{"compound": "Ba2NiZn6", "space_group": "Cmcm", "method": "ML-DFT-r2SCAN", "estimated bandgap energy [eV]": 0.00}
{"compound": "CsNi2SiAsO7", "space_group": "R-3", "method": "ML-r²SCAN+U", "conduction-band effective mass [m0]": 0.83}
{"compound": "CdCaTe2", "space_group": "P63mc", "method": "ML-DFT-r2SCAN", "ε∞ (r2SCAN)": 6.43}
{"compound": "FeNi3 (100) on a CuAlSe2 (103) substrate", "method": "ML-r²SCAN+rVV10 with HSE06 band edges", "remark": "this method failed a lab check", "Schottky barrier to the conduction band [eV]": 1.32}
{"compound": "La2SeI2", "space_group": "R-3m", "method": "ML-r²SCAN+rVV10, from the Fermi surface", "average plasma frequency [eV]": 2.67}
{"compound": "La3TbY3Zn7Rh7", "space_group": "R3m", "method": "ML-DFT-r2SCAN", "remark": "4f levels left out", "estimated bandgap energy [eV]": 0.00}
{"compound": "Pr2Mg6AlGe6", "space_group": "R-3m", "method": "ML-DFT-r2SCAN", "remark": "4f levels left out", "estimated bandgap energy [eV]": 0.00}
{"compound": "MgCaO2", "space_group": "P31", "system": "paired Mg-on-Ca and Ca-on-Mg antisites, charge: 0", "method": "ML-DFT-r2SCAN", "E_f (close antisite pair) [eV]": 0.89}
{"compound": "CaMn4O5", "space_group": "R-3m", "method": "ML-DFT-r2SCAN", "formation energy per atom [eV/atom]": -2.16}
{"compound": "Hf4Fe2In3Sn2", "space_group": "P4/mmm", "method": "ML-DFT-r2SCAN", "plasma energy [eV]": 3.20}
{"compound": "Fm-3m Ar(111) on P-3m1 La2O3(01-11)", "method": "ML-r²SCAN+rVV10 with HSE06 band edges", "hole barrier from Ar into La2O3 [eV]": -5.21}
{"compound": "SiPN3", "space_group": "P21", "method": "ML-r²SCAN+rVV10", "estimated bandgap energy [eV]": 5.11}